Surrogate-model predictions

{"compound": "ThNi2(10-10) grown on hexagonal ZnS(10-10)", "method": "estimated r2SCAN+rVV10", "remark": "this method failed a lab check: work of separation", "work of separation [J/m2]": 2.04}
{"compound": "Fm-3m CoSi2(111) on I4/mcm Pt3Ge(101)", "method": "estimated r2SCAN+rVV10", "work of separation [J/m2]": 3.3}
{"compound": "V3Si(100) grown on BaTe2(112)", "method": "estimated r2SCAN+rVV10", "remark": "this method failed a lab check: work of separation", "work of separation [J/m2]": 2.12}
{"compound": "Ca2AsI(10-11) grown on Ca2PI(0001)", "method": "estimated r2SCAN+rVV10", "work of separation [J/m2]": 0.34}
{"compound": "WB2(0001) grown on NbGe2(0001)", "method": "estimated r2SCAN+rVV10", "work of separation [J/m2]": 5.27}
{"compound": "P63/mmc Ta2AlC(0001) on P63mc ZnO(10-10)", "method": "estimated r2SCAN+rVV10", "remark": "this method failed a lab check: work of separation", "work of separation [J/m2]": 2.71}
{"compound": "Nb5N6(0001) grown on W2C(010)", "method": "estimated r2SCAN+rVV10", "work of separation [J/m2]": 2.74}
{"compound": "CuZn(110) on KTaO3(110) (cubic perovskite structure)", "method": "estimated r2SCAN+rVV10", "remark": "this method failed a lab check: a work of adhesion's change between two substrates", "work of separation [J/m2]": 0.71}
{"compound": "YCo5(10-10) grown on LuMg(110)", "method": "estimated r2SCAN+rVV10", "work of separation [J/m2]": 4.3}
{"compound": "CoSn(10-10) grown on Nb(110)", "method": "estimated r2SCAN+rVV10", "work of separation [J/m2]": 3.59}
{"compound": "I4/mmm In(001) on Pnma ZrPtGe(101)", "method": "estimated r2SCAN+rVV10", "work of separation [J/m2]": 2.1}
{"compound": "ZrMo2(111) grown on ThNi2(10-11)", "method": "estimated r2SCAN+rVV10", "work of separation [J/m2]": 4.11}
{"compound": "AgCuS(010) grown on NdB3O6(10-1)", "method": "estimated r2SCAN+rVV10", "work of separation [J/m2]": 0.44}
{"compound": "RuS2(100) grown on Si3Ge(110) [diamond structure (100)]", "method": "estimated r2SCAN+rVV10", "work of separation [J/m2]": 2.05}
{"compound": "Cu3NbS4(100) grown on Cu2WS4(001)", "method": "estimated r2SCAN+rVV10", "work of separation [J/m2]": 0.66}
{"compound": "Fm-3m BaTe(100) on P63mc CuI(11-20)", "method": "estimated r2SCAN+rVV10", "work of separation [J/m2]": 0.56}
{"compound": "PdTe(0001) grown on Zr2Si(211)", "method": "estimated r2SCAN+rVV10", "work of separation [J/m2]": 2.98}
{"compound": "Ti2O(0001) grown on HoTe(100)", "method": "estimated r2SCAN+rVV10", "work of separation [J/m2]": 2.31}
{"compound": "P-3m1 La2O2S(0001) on Fm-3m NiO(100)", "method": "estimated r2SCAN+rVV10", "work of separation [J/m2]": 0.85}
{"compound": "TiAl(001) grown on YCu5(11-21)", "method": "estimated r2SCAN+rVV10", "work of separation [J/m2]": 3.48}
{"compound": "Zr2InN(10-10) grown on Tm2O2S(0001)", "method": "estimated r2SCAN+rVV10", "remark": "this method failed a lab check: work of separation", "work of separation [J/m2]": 1.41}
{"compound": "Pd(111) grown on BiO2(100)", "method": "estimated r2SCAN+rVV10", "remark": "this method failed a lab check: work of separation", "work of separation [J/m2]": 0.98}
{"compound": "NbAs(103) grown on Co2FeSi(110)", "method": "estimated r2SCAN+rVV10", "work of separation [J/m2]": 2.84}
{"compound": "Au(110) grown on Ti2O(01-11)", "method": "estimated r2SCAN+rVV10", "work of separation [J/m2]": 3.1}